formula & symmetry & functional & remark & result \\
\hline
hafnium scandium titanium nitride HfSc2Ti20N24 & P-6 & ML-DFT-r2SCAN & - & ΔEf -1.91 eV per atom \\
gallium yttrium phosphide Ga3YP4 & P-43m & ML-DFT-r2SCAN & - & static dielectric constant ε0 13.6 \\
amorphous Sr23.7Si17.5Y3.6O37.5N17.7 & - & ML-DFT-HSE06 & a learned potential made the glass & predicted bandgap energy with band tails included 3.37 eV \\
Nd2Dy3CoB6O18 & P-1 & ML-GW (G0W0 from r2SCAN) & 4f levels left out & predicted bandgap 3.60 eV \\
Y3MgAlGe3O10N2 & I4_1/a & ML-DFT-r2SCAN & - & ΔEf -2.63 eV per atom \\
amorphous gallium-germanium-silicon-tellurium (5 at.% Ga, 8 at.% Ge, 27 at.% Si and 60 at.% Te) & - & an ML model of a learned potential & - & volumetric mass density 4.42 g cm⁻³ \\
thorium oxide ThO2 & P2_1/m & ML-DFT-r2SCAN & - & isotope-pure κph at T = 300 K, averaged over directions (BTE, r2SCAN) 8.7 W/m·K \\
RuY deposited on SiO2 & - & ML-DFT-r2SCAN & a learned potential made the glass & unrelaxed work of separation 2.14 J m⁻² \\